ML estimates for possibly hypothetical materials:

With ML-r2SCAN0, we obtain for La3InO6 (space group R-3) an electronic dielectric constant of 3.6.

With ML-r2SCAN meta-GGA, we obtain for F2O6RuZn (space group Fm-3m) a bulk modulus B_0 of 124 GPa.